ML estimates for known or invented materials.

When In1 O6 Rh1 Sr2 in P2₁/c is calculated with ML-r²SCAN and HSE06, the εs is 21.1. We ran ML-r²SCAN+rVV10 on At1 F5 La2 in Pm and found that its conduction-band effective mass is 25.9 m_0.